Zn(0001) on TiO2(101) (rutile structure) by ML-r²SCAN+rVV10 (remark: this method failed a lab check) => work of separation (WoS) 0.61 J/m^2
hexagonal WS2(0001)/orthorhombic RuSb2(010) interface by ML-r²SCAN+rVV10 with HSE06 band edges => valence band step from RuSb2 to WS2 -0.10 eV